Machine-learned estimates follow: all values approximate what the named method would give, and none is a calculation or measurement. Some random noise has been added.

Using ML-predicted r2SCAN+rVV10, we find that the relaxed interfacial work of separation for an overlayer of Rh(111) on Ta-ended tungsten carbide-type TaN(0001) with N at 0.56 monolayer coverage at the buried interface (remark: this method has passed no lab check, and failed one on pairs that react) is 2.45 J/m2.
The short answer is that the ML-predicted r2SCAN+rVV10 work of separation for the Ag(001)/HfGeO4(001) (scheelite structure) junction incorporating O at an areal density of 6.8 nm^-2 (remark: this method failed a lab check: a work of adhesion's change between two substrates) is about 0.4 J/m².
In the case of an interface holding Cl at a dose of 2.4e14 cm^-2 between Tl(0001) and W2C(101) (ζ-Fe2N structure) (remark: this method has passed no lab check, and failed one on pairs that react), the work of separation from ML-predicted r2SCAN+rVV10 is 1.16 J/m2.
With ML-predicted r2SCAN+rVV10, the relaxed work of separation for an overlayer of Au(001) on PtCoO2(01-12) (delafossite structure) with 8.1e14 atoms/cm² of C at the buried interface (remark: this method has passed no lab check, and failed one on pairs that react) is 0.29 J/m2.
What does ML-predicted r2SCAN+rVV10 give for the work of separation (relaxed, with the impurity staying on whichever surface gives the lower energy) of an overlayer of Cd(0001) on SiC(110) (zinc blende structure) with 0.35 ML of H at the buried interface (remark: this method failed its lab check)? 1.1 J/m2.
